Approximate values from a learned model for possibly hypothetical materials:

ML-r2SCAN+rVV10 run on Rb5PtIr2 (P63/mmc) finished: resistivity times mean free path along best axis = 32.4 ×10⁻¹⁶ Ω m²
ML-r2SCAN with HSE06 band edges run on BaSrCs2Te2F2 (#99), Lu-for-Cs substitution (Lu_Cs), at the defect's most favorable μ limit (remark: further charges may be stable) finished: formation energy with Fermi level at valence band top (charge -1) = 6.42 eV
ML-r²SCAN run on nickel gallium antimonide Ni14GaSb (#123) finished: universal anisotropy index = 0.72
ML-r²SCAN run on Tl7Ga20Ag7SeS28 (#6) finished: cohesive energy = 3.47 eV/atom
ML-r²SCAN run on Pd4Cu5 intermetallic (#139) finished: lead of parallel spins over the best other order = 2 meV per magnetic atom
ML-r²SCAN run on barium europium tantalum oxide BaEu2TaO6 (#14) finished: net magnetic moment = 1.377 μB per atom
ML-r²SCAN run on Mn3Au intermetallic (#123) finished: elastic constant (C12) = 84 GPa
ML-r²SCAN run on EuCuGe4 (Cmcm) finished: highest plasma frequency = 4.22 eV